amorphous Si₆₉Ga₂₂As₉ by ML-r²SCAN+D3 (remark: a learned potential made the glass) → formation energy -0.5 eV/atom
amorphous S₄₄As₃₅Ge₁₃Si₈ by ML-r²SCAN+D3 (remark: a learned potential made the glass) → formation energy -0.2 eV/atom
amorphous Si₀.₆₈La₀.₃₂O₀.₉₆N₀.₅₉ by ML-r2SCAN meta-GGA (remark: a learned potential made the glass) → formation energy -2.4 eV/atom
amorphous Si₀.₄₂Sc₀.₃₄Mg₀.₂₄O₁.₂₂N₀.₂₅ by ML-r2SCAN meta-GGA (remark: a learned potential made the glass) → formation energy -2.8 eV/atom
amorphous As61Al24La15 oxynitride with 18% N by ML-r2SCAN meta-GGA (remark: a learned potential made the glass) → formation energy -2.2 eV/atom
amorphous SiO₂-Sc₂O₃-La₂O₃ (molar ratio 78.8:16.4:4.8) by ML-r2SCAN meta-GGA (remark: a learned potential made the glass) → formation energy -3.2 eV/atom
amorphous Si46La32Al22 oxide by ML-r2SCAN meta-GGA (remark: a learned potential made the glass) → formation energy -3.3 eV/atom
amorphous Se₆₉S₁₄Sb₉Si₈ by ML-r²SCAN+D3 (remark: a learned potential made the glass) → formation energy -0.1 eV/atom
amorphous Te₆₂Si₃₄S₄ by ML-r²SCAN+D3 (remark: a learned potential made the glass) → formation energy 0.0 eV/atom
amorphous Ge24Sb5Si9Se46S16 by ML-r²SCAN+D3 (remark: a learned potential made the glass) → formation energy -0.3 eV/atom
amorphous TiO₂-SiO₂-Al₂O₃ (molar ratio 48:40.2:11.7) by ML-r2SCAN meta-GGA (remark: a learned potential made the glass) → formation energy -3.0 eV/atom
amorphous Se₄₀Sb₃₁S₁₇Ga₁₂ by ML-r²SCAN+D3 (remark: a learned potential made the glass) → formation energy -0.3 eV/atom
amorphous Al₂O₃-SrO-SiO₂ (molar ratio 30.7:45.8:23.5) by ML-r2SCAN meta-GGA (remark: a learned potential made the glass) → formation energy -3.2 eV/atom
amorphous Si60Al29Y11 oxide by ML-r2SCAN meta-GGA (remark: a learned potential made the glass) → formation energy -3.1 eV/atom
amorphous Ta₂O₅-SiO₂-Al₂O₃ (molar ratio 29.7:55.1:15.2) by ML-r2SCAN meta-GGA (remark: a learned potential made the glass) → formation energy -3.0 eV/atom
amorphous Se₇₈As₁₄Sb₈ by ML-r²SCAN+D3 (remark: a learned potential made the glass) → formation energy 0.0 eV/atom
amorphous Al₂O₃-SiO₂-Ta₂O₅-Y₂O₃ (molar ratio 59.1:26.1:7.8:7) by ML-r2SCAN meta-GGA (remark: a learned potential made the glass) → formation energy -3.1 eV/atom
amorphous Se₇₂Si₂₈ by ML-r²SCAN+D3 (remark: a learned potential made the glass) → formation energy -0.3 eV/atom
amorphous La₀.₆₃Si₀.₂₈Mg₀.₀₉O₁.₄₁N₀.₁₂ by ML-r2SCAN meta-GGA (remark: a learned potential made the glass) → formation energy -3.3 eV/atom
amorphous Se₇₄Ge₂₆ by ML-r²SCAN+D3 (remark: a learned potential made the glass) → formation energy -0.1 eV/atom
amorphous Ge₀.₇₄Mg₀.₂₆O₀.₈₉N₀.₅₇ by ML-r2SCAN meta-GGA (remark: a learned potential made the glass) → formation energy -1.7 eV/atom
amorphous Te₅₁Se₃₅As₉Si₅ by ML-r²SCAN+D3 (remark: a learned potential made the glass) → formation energy 0.0 eV/atom
amorphous SiO₂-La₂O₃-Al₂O₃ (molar ratio 64.9:24.3:10.8) by ML-r2SCAN meta-GGA (remark: a learned potential made the glass) → formation energy -3.3 eV/atom
amorphous S₇₇Si₂₃ by ML-r²SCAN+D3 (remark: a learned potential made the glass) → formation energy -0.4 eV/atom
amorphous As₄₁Se₄₀Sb₁₉ by ML-r²SCAN+D3 (remark: a learned potential made the glass) → formation energy 0.0 eV/atom
amorphous Ga₂O₃-Ta₂O₅-SrO (molar ratio 58.4:18.6:23) by ML-r2SCAN meta-GGA (remark: a learned potential made the glass) → formation energy -2.6 eV/atom
amorphous Si81Ta15Al4 oxynitride with 10% N by ML-r2SCAN meta-GGA (remark: a learned potential made the glass) → formation energy -2.7 eV/atom
amorphous SiO₂-MgO (molar ratio 56:44) by ML-r2SCAN meta-GGA (remark: a learned potential made the glass) → formation energy -2.9 eV/atom
amorphous S₃₇Sb₃₅Se₂₈ by ML-r²SCAN+D3 (remark: a learned potential made the glass) → formation energy -0.2 eV/atom
amorphous Se₄₆Te₃₈As₉Ga₇ by ML-r²SCAN+D3 (remark: a learned potential made the glass) → formation energy -0.1 eV/atom
amorphous La60Si26Al9Sc5 oxide by ML-r2SCAN meta-GGA (remark: a learned potential made the glass) → formation energy -3.5 eV/atom
amorphous Al₂O₃-SiO₂-Y₂O₃ (molar ratio 37.6:58.2:4.3) by ML-r2SCAN meta-GGA (remark: a learned potential made the glass) → formation energy -3.1 eV/atom